Calculated results with some random noise added

quartz (SiO2) (space group P3221), C on Si's site next to Mg on Si's site | approximate HSE06 (remark: C_Si–Mg_Si(+2) can rearrange into a lower defect; the host may rearrange around C_Si–Mg_Si(+2); C_Si–Mg_Si can rearrange into a lower defect; the host may rearrange around Mg_Si(+1); a lower state of Mg_Si(+1) may be missing) | complex binding energy with E_F at the valence band's top 1.04 eV
zinc-blende GaAs, boron atom occupying a gallium site paired with indium substituting for gallium | approximate HSE06 | neutral complex dissociation energy -0.1 eV
silicon, Te_Si-Si_i pair | approximate HSE06 (remark: the host may rearrange around Te_Si–Si_i(0)) | charge-neutral pair binding energy 1.75 eV
hexagonal BN, B_N-H_i complex | approximate HSE06 | complex binding energy with E_F at the conduction band's bottom -0.5 eV
diamond-cubic Ge (space group Fd-3m), first-neighbour pair formed by interstitial H and C substituting for Ge | approximate HSE06 | fixed-charge binding energy (q = 0) 2.09 eV
monoclinic ZrO2, 1NN complex of a single Hf atom replacing Zr with Ge on the Zr sublattice | approximate HSE06 | binding energy of the 0 complex 0.24 eV
cubic GaSb, Be on Ga's site next to Be on Ga's site | approximate HSE06 | neutral complex dissociation energy -0.12 eV
InGaZnO4 (space group P2/m), complex of the O vacancy and a vacant O site, an ordered alloy | approximate HSE06 | binding energy in the neutral charge state 0.39 eV